Output of a DFT surrogate for materials that may not exist

When the junction between β-Al0.25In0.25Ga1.5O3 and β-Ga1.5In0.5O3 on β-Al1.5In0.5O3(001) is calculated with an ML model of a dielectric-dependent hybrid + spin-orbit coupling (remark: this method failed a lab check), the electron barrier from the first layer into the second is -0.35 eV. We ran an ML model of a dielectric-dependent hybrid + spin-orbit coupling on the junction between β-In0.5Al1.5O3 and β-Ga1.5Al0.5O3 on β-Al0.25In0.25Ga1.5O3(010) (remark: this method failed a lab check) and found that its electron barrier from the first layer into the second is -0.37 eV. We ran an ML model of a dielectric-dependent hybrid + spin-orbit coupling on the junction between β-Ga1.5In0.5O3 and β-Al0.25In0.25Ga1.5O3 on β-Al1.5In0.25Ga0.25O3(010) (remark: this method failed a lab check) and found that its electron barrier from the first layer into the second is 0.53 eV. We ran an ML model of a dielectric-dependent hybrid + spin-orbit coupling on the junction between Ag0.5K0.5TaO3 and Ca0.5Ba0.5TiO3 on PrScO3(001) (remark: this method failed a lab check) and found that its electron barrier from the first layer into the second is -0.23 eV. We ran an ML model of a dielectric-dependent hybrid + spin-orbit coupling on LaAl0.75Sc0.25O3/LaSc0.75In0.25O3 on SrTiO3(001) (remark: this method failed a lab check) and found that its electron barrier from the first layer into the second is 0.50 eV. We ran an ML model of a dielectric-dependent hybrid + spin-orbit coupling on the junction between lead zirconate and lanthanum scandate on BaSn0.5Ti0.5O3(001) (remark: this method failed a lab check) and found that its electron barrier from the first layer into the second is 1.99 eV. When the junction between CaTi0.75Hf0.25O3 and KNb0.25Ta0.75O3 on Sr0.5Ca0.5ZrO3(001) is calculated with an ML model of a dielectric-dependent hybrid + spin-orbit coupling (remark: this method failed a lab check), the electron barrier from the first layer into the second is -0.43 eV. We ran an ML model of a dielectric-dependent hybrid + spin-orbit coupling on the junction between potassium niobate and silver tantalate on KTaO3(001) (remark: this method failed a lab check) and found that its electron barrier from the first layer into the second is 0.80 eV. We ran an ML model of a dielectric-dependent hybrid + spin-orbit coupling on β-Al0.25In0.25Ga1.5O3/β-Al0.75Ga1.25O3 on β-Al1.25In0.25Ga0.5O3(−201) (remark: this method failed a lab check) and found that its electron barrier from the first layer into the second is 0.50 eV. When the junction between K0.5Ag0.5Nb0.75Sb0.25O3 and silver tantalate on LaAl0.75Y0.25O3(001) is calculated with an ML model of a dielectric-dependent hybrid + spin-orbit coupling (remark: this method failed a lab check), the electron barrier from the first layer into the second is 0.79 eV. When the junction between β-Al0.25In0.25Ga1.5O3 and β-Ga1.5Al0.5O3 on β-AlIn0.25Ga0.75O3(010) is calculated with an ML model of a dielectric-dependent hybrid + spin-orbit coupling (remark: this method failed a lab check), the electron barrier from the first layer into the second is 0.52 eV. We ran an ML model of a dielectric-dependent hybrid + spin-orbit coupling on the junction between Pb0.5Ba0.5SnO3 and silver niobate on SrTiO3(001) (remark: this method failed a lab check) and found that its electron barrier from the first layer into the second is -0.46 eV. We ran an ML model of a dielectric-dependent hybrid + spin-orbit coupling on the junction between SrTi0.5Zr0.5O3 and lead hafnate on GdScO3(001) (remark: this method failed a lab check) and found that its electron barrier from the first layer into the second is -0.33 eV. When the junction between silver antimonate and barium titanate on SrTiO3(001) is calculated with an ML model of a dielectric-dependent hybrid + spin-orbit coupling (remark: this method failed a lab check), the electron barrier from the first layer into the second is 1.95 eV. We ran an ML model of a dielectric-dependent hybrid + spin-orbit coupling on the junction between bismuth scandate and yttrium scandate on AgNbO3(001) (remark: this method failed a lab check) and found that its electron barrier from the first layer into the second is 2.32 eV. When NaNbO3/AgTaO3 on LSAT(001) is calculated with an ML model of a dielectric-dependent hybrid + spin-orbit coupling (remark: this method failed a lab check), the electron barrier from the first layer into the second is 0.49 eV. We ran an ML model of a dielectric-dependent hybrid + spin-orbit coupling on Sr0.5Pb0.5HfO3/KTaO3 on LaGaO3(001) (remark: this method failed a lab check) and found that its electron barrier from the first layer into the second is -1.28 eV. We ran an ML model of a dielectric-dependent hybrid + spin-orbit coupling on the junction between Pb0.5Ba0.5SnO3 and sodium antimonate on Ba0.5Pb0.5Sn0.5Ti0.5O3(001) (remark: this method failed a lab check) and found that its electron barrier from the first layer into the second is -1.07 eV. When SrGeO3/AgSbO3 on PbSnO3(001) is calculated with an ML model of a dielectric-dependent hybrid + spin-orbit coupling (remark: this method failed a lab check), the electron barrier from the first layer into the second is -0.72 eV. When the junction between potassium tantalate and Y0.5Bi0.5Al0.25Sc0.75O3 on GdScO3(001) is calculated with an ML model of a dielectric-dependent hybrid + spin-orbit coupling (remark: this method failed a lab check), the electron barrier from the first layer into the second is 1.37 eV. When the junction between β-Al2O3 and β-Al1.25In0.5Ga0.25O3 on β-Al1.5Ga0.5O3(010) is calculated with an ML model of a dielectric-dependent hybrid + spin-orbit coupling (remark: this method failed a lab check), the electron barrier from the first layer into the second is -1.86 eV. We ran an ML model of a dielectric-dependent hybrid + spin-orbit coupling on BiAl0.75Sc0.25O3/SrTiO3 on SrTiO3(001) (remark: this method failed a lab check) and found that its electron barrier from the first layer into the second is -0.07 eV. When the junction between β-Al0.5In0.25Ga1.25O3 and β-In0.5Al0.5GaO3 on β-Al1.25In0.5Ga0.25O3(−201) is calculated with an ML model of a dielectric-dependent hybrid + spin-orbit coupling (remark: this method failed a lab check), the electron barrier from the first layer into the second is -0.12 eV. We ran an ML model of a dielectric-dependent hybrid + spin-orbit coupling on the junction between sodium antimonate and barium stannate on LSAT(001) (remark: this method failed a lab check) and found that its electron barrier from the first layer into the second is 0.55 eV.